Within ML-HSE06, CuCl2·2H2O (space group C2/m) is found to have a predicted VBM–CBM gap of 3.68 eV.
Zn32O16SeS15 (space group I-4) was studied in ML-HSE06, where its predicted VBM–CBM gap equals 2.35 eV.
Within ML-HSE06, Cs2K6RbB3P6 (space group C2) is found to have a predicted VBM–CBM gap of 2.35 eV.
Within ML-HSE06, Rb2Tl2IrO6 (space group C2/m) is found to have a predicted VBM–CBM gap of 0.58 eV.
Within ML-HSE06, NiMgPt2O6 (space group Cmmm) is found to have a predicted VBM–CBM gap of 2.57 eV.
Ca3ScSbO7 (space group I4mm) was studied in ML-HSE06, where its predicted VBM–CBM gap equals 3.92 eV.
Within ML-DD-r²SCANH with spin-orbit coupling, Zn3B4O9 (space group R3m) is found to have a predicted VBM–CBM gap of 7.22 eV.
KVO2(SO4)·H2O (space group P21/c) was studied in ML-HSE06, where its predicted VBM–CBM gap equals 3.93 eV.
Ca2Nb2O7 (space group Fd-3m) was studied in ML-HSE06, where its predicted VBM–CBM gap equals 2.86 eV.
CaGd2Ge3Te5Se2 (space group Cm) was studied in ML-HSE06, where its predicted VBM–CBM gap equals 1.39 eV.
Within ML-GW (G0W0@r²SCAN), Sr2SiSe2S2 (space group Ama2) is found to have a predicted VBM–CBM gap of 4.55 eV.
Within ML-HSE06, Sr3InRhO6 (space group R-3c) is found to have a predicted VBM–CBM gap of 3.28 eV.
Within ML-G0W0 with spin-orbit coupling, SrTeSe2 (space group P-421m) is found to have a predicted VBM–CBM gap of 1.75 eV.
Within ML-HSE06, Ca5Zn5I4O24 (space group R-3) is found to have a predicted VBM–CBM gap of 3.66 eV.
PtRhTe3 (space group P21/m) was studied in ML-HSE06, where its predicted VBM–CBM gap equals 0.00 eV.
K8Gd3Ta5O24 (space group R3m) was studied in ML-HSE06, where its predicted VBM–CBM gap equals 3.63 eV.
Cs2CeNdSe4 (space group P-3) was studied in ML-DD-r²SCANH with spin-orbit coupling (remark: 4f levels left out), where its predicted VBM–CBM gap equals 3.03 eV.
Cs2Al3OF9 (space group P63/mmc) was studied in ML-HSE06, where its predicted VBM–CBM gap equals 8.25 eV.
Tl2Zn2CuO6 (space group I4/mmm) was studied in ML-HSE06, where its predicted VBM–CBM gap equals 0.60 eV.
Within ML-HSE06, Cs2Mg3ScF12 (space group R-3m) is found to have a predicted VBM–CBM gap of 0.00 eV.
NH4YP4O12 (space group C2/c) was studied in ML-HSE06, where its predicted VBM–CBM gap equals 7.77 eV.
Within ML-HSE06, Zr6CuAu (space group I-42m) is found to have a predicted VBM–CBM gap of 0.00 eV.
Within ML-HSE06, Ba5Ru3O (space group I4/mcm) is found to have a predicted VBM–CBM gap of 0.00 eV.
CoIrSn6 (space group Pmmn) was studied in ML-HSE06, where its predicted VBM–CBM gap equals 0.00 eV.